Rough figures, taken from calculations and perturbed at random

{"compound": "β-Si3N4", "space_group": "P63/m", "system": "vacancy of N next to a vacancy of Si", "method": "approximate HSE06", "energy of the -1/-3 transition below the conduction band bottom [eV]": 3.83}
{"compound": "monoclinic HfO2", "system": "Si replacing a Hf atom next to an extra, interstitial F atom", "method": "approximate HSE06", "remark": "some electrons of Si_Hf–F_i(-3) may be the host's own; Si_Hf–F_i can rearrange into a lower defect", "transition level below conduction band (-1/-3) [eV]": 0.46}